Properties predicted by machine learning for real and hypothetical materials (not calculations).

compound, space group, functional, result
Be6In3Cu2Ge2Au18, #99, ML-DFT-r2SCAN, cohesive energy with spin-orbit coupling 3.6 eV/atom
Y6Mg9Zn2Ga7Pd3, #139, ML-DFT-r2SCAN, permittivity at 633 nm (ε2) 21